# Approximate values from a learned model

* intermetallic Y<sub>3</sub>Fe<sub>2</sub>Ga<sub>7</sub> (space group Cmmm, #65): ML-r2SCAN meta-GGA real part of the dielectric function at 633 nm -0.2
* LaPdRhGe<sub>2</sub> (lanthanum palladium rhodium germanide) (space group P4/nmm, #129): ML-r2SCAN meta-GGA imaginary part of the interband dielectric function at 1.25 eV 25.6
* Sc<sub>4</sub>IAl<sub>3</sub> (space group Pmmm, #47): ML-r2SCAN meta-GGA VLT (10 nm film) 24.1 %
* ReSr<sub>2</sub>O<sub>3</sub>N (space group Cmcm, #63): ML-DFT (PBEsol) absolute spin polarisation at the Fermi level 0.8 %
* intermetallic NbV<sub>4</sub>Cr (space group P-6m2, #187): ML-r2SCAN meta-GGA imaginary part of the interband dielectric function at 0.75 eV 64
* intermetallic Ti<sub>2</sub>RuPdSn<sub>2</sub> (space group I-42d, #122): ML-r2SCAN meta-GGA r2SCAN band gap without spin-orbit coupling 0.62 eV
* Ba3AuZn3 (space group C2/m): ML-r2SCAN+rVV10 net magnetization 0.002 Bohr magnetons per atom
* HfTe<sub>2</sub>S<sub>6</sub> (space group C2/m, #12): ML-r2SCAN meta-GGA elastic stiffness C44 22.6 GPa
* trirutile zinc tantalate, neutral oxygen vacancy, O-rich conditions: ML-r2SCAN meta-GGA change in total magnetic moment -0.01 Bohr magnetons
* Ga2Al2Sb2O9 (space group Pbam): ML-r2SCAN meta-GGA phonon free energy F<sub>ph</sub>(298 K) 50 meV/atom
* Sn<sub>2</sub>NiRuB<sub>4</sub> (tin nickel ruthenium boride) (space group Cm, #8): ML-r2SCAN meta-GGA atomisation energy per atom 5.28 eV atom⁻¹
* Li<sub>3</sub>BO (space group P-3m1, #164): ML-r2SCAN meta-GGA net magnetization 0.000 Bohr magnetons per atom